C3H5N7O7 (Pc) by ML-PBE0 (remark: without LO-TO splitting) => ω_max(Γ) 3298 cm^-1
Sr2Cl3F13 (P-1) by ML-PBE0 (remark: without LO-TO splitting) => ω_max(Γ) 676 cm^-1
Mn₂Ti₃GeO₁₂ (C2/m, monoclinic) by ML-r²SCAN+U (remark: without LO-TO splitting) => ω_max(Γ) 826 cm^-1
Ca₃Cr₁₇Si₄O₅₀ (R3c, rhombohedral) by ML-r²SCAN (remark: without LO-TO splitting) => ω_max(Γ) 1083 cm^-1
Cu₂ZnBeSe₄ (Pnma, orthorhombic) by ML-r²SCAN+rVV10 (remark: without LO-TO splitting) => ω_max(Γ) 509 cm^-1
NaBaP3O6N3H3 (C2/m) by ML-r²SCAN (remark: without LO-TO splitting) => ω_max(Γ) 3535 cm^-1
ZrUO4 (C2/m) by ML-r²SCANh (remark: without LO-TO splitting) => ω_max(Γ) 683 cm^-1
In₁₂SnO₂₀ (I23, cubic) by ML-r²SCAN (remark: without LO-TO splitting) => ω_max(Γ) 679 cm^-1
Mg4Zn2O (C2/m) by ML-r²SCAN (remark: without LO-TO splitting) => ω_max(Γ) 437 cm^-1
CaSeO₄ (Pbcn, orthorhombic) by ML-r²SCAN (remark: without LO-TO splitting) => ω_max(Γ) 907 cm^-1
PrInPdAu (Pc, monoclinic) by ML-r²SCAN (remark: without LO-TO splitting) => ω_max(Γ) 155 cm^-1
Cs2Na2LiAgTe3 (P-1) by ML-B3LYP (remark: without LO-TO splitting) => ω_max(Γ) 276 cm^-1